The following values are all machine-learning estimates of the named functional's results, rather than calculations or measurements. Some random noise has been added.

Q: What is the ML-predicted HSE06 neutral complex binding energy for the O monovacancy immediately neighbouring the Ti_i defect in rutile SnO2? A: 0.5 eV.
The ML-predicted HSE06 prediction for the pair binding energy (neutral charge states, negative if unbound) of the Co_La substitutional defect adjacent to the V_La defect in rhombohedral LaAlO3 is 0.3 eV.
ML-predicted HSE06 | Sn substituting for Zn as a nearest neighbour of an interstitial N atom in wurtzite ZnO | pair stabilization energy (energy saved by combining two neutral defects into a neutral complex) | 2.23 eV
What does ML-predicted HSE06 give for the defect-pair binding energy of an extra Zr atom between lattice sites directly beside Ga substituting for Si in zircon, ZrSiO4 (remark: all defects neutral)? 6.79 eV.
When In on the Hf sublattice directly beside interstitial Au in polar orthorhombic HfO2 (remark: all defects neutral) is treated with ML-predicted HSE06, the defect-defect binding energy is 1.67 eV.
The ML-predicted HSE06 result for the binding energy (cost of moving the two defects far apart, all species neutral) of a defect pair in ZrSiO4 with an interstitial Ag atom next to Te at a site normally held by O is 0.5 eV.
Density functional theory with ML-predicted HSE06 puts the binding energy for Ga2O3 (C2/m) containing Si substituting for O and an extra Au atom between lattice sites as nearest neighbours (remark: all defects neutral) at 0.6 eV.
Modelling monolayer MoSe2 containing one Si atom in place of a host Se atom and O occupying one Se site as nearest neighbours with ML-predicted HSE06, one finds that the complex binding energy (sum of the two neutral formation energies minus that of the neutral pair) is 0.3 eV.
ML-predicted HSE06 predicts the neutral complex binding energy for a complex of Se occupying one C site and Hf at a site normally held by Si at nearest-neighbour separation in 4H-SiC to be 0.5 eV.
The ML-predicted HSE06 pair binding energy (neutral charge states, negative if unbound) for Ta occupying one Al site and substitutional P on the La site in adjacent positions in the rhombohedral LaAlO3 lattice is 1.1 eV.
Checked the ML-predicted HSE06 pair binding energy (energy of the isolated neutral defects minus that of the neutral pair) for zinc-blende GaAs with a single Cr interstitial sitting right next to the C_i defect and got 2.7 eV.
Within ML-predicted HSE06, the pair binding energy (neutral charge states, negative if unbound) for the Se_N substitutional defect directly beside the P_N substitutional defect in bulk hexagonal BN comes to 1.5 eV.
Method: ML-predicted HSE06; property: pairwise binding energy; structure: BN (F-43m) containing substitutional S on the N site and interstitial Co as nearest neighbours (remark: all defects neutral); value: 1.3 eV.
Method: ML-predicted HSE06; property: neutral-state binding energy; structure: Zr at an interstitial site next to substitutional Be on the Zn site in ZnSe (F-43m); value: 0.9 eV.
The ML-predicted HSE06 data give the binding energy (neutral pair relative to its separate neutral parts, positive if bound) for monoclinic HfO2 with As occupying one Hf site sitting right next to the O_i defect as 3.1 eV.
ML-predicted HSE06 neutral complex binding energy for Na at an interstitial site immediately neighbouring one Zr atom in an interstitial position in fluorite CeO2: about 0.88 eV.
